Surrogate-model predictions for possibly hypothetical materials.

crystal, symmetry, system, theory, remark, result
P3Sr, R-3m, -, ML-r²SCAN, -, predicted band gap 0.00 eV
P16Se21S3, P-1, "S and Se on each other's sites, charge: 0", ML-r²SCAN+rVV10, -, energy to exchange two nearby atoms -0.03 eV
RhTa3, Pm-3m, "neutral Ta vacancy (VTa), μ_Ta at the Ta-rich limit", ML-r²SCAN, -, formation energy 2.84 eV
two-layer NbIrS4, -, -, ML-r²SCAN+rVV10, this method failed a lab check, work of separation 0.346 J/m²
glassy Zn0.46Sn0.36Ga0.18O1.45, -, -, ML-r²SCAN, a learned potential made the glass, static dielectric constant 14.0
LaSb2Te2Y, R3m, -, ML-r²SCAN+rVV10, -, formation energy -1.31 eV per atom
"glassy SiYOxNy (Si:Y = 84:16, O:N = 82:18)", -, -, ML-r²SCAN, a learned potential made the glass, formation energy -2.65 eV/atom
Fe3RhTi4(10-10) slab, R-3m, -, ML-r²SCAN, -, surface energy 2.45 J/m²